{"compound": "monolayer MoSe2 on Cu(100)", "method": "ML-r²SCAN+rVV10", "energy per unit area to separate the interface into unrelaxed slabs [J m-2]": 0.99}
{"compound": "monolayer PdS2 on RhTe2", "method": "ML-r²SCAN+rVV10", "energy per unit area to separate the interface into unrelaxed slabs [J m-2]": 0.32}
{"compound": "Ta(111)/1L-WSSe (S side down)", "method": "ML-r²SCAN+rVV10", "energy per unit area to separate the interface into unrelaxed slabs [J m-2]": 2.24}
{"compound": "TaN(110)/1L-phosphorene", "method": "ML-r²SCAN+rVV10", "energy per unit area to separate the interface into unrelaxed slabs [J m-2]": 3.22}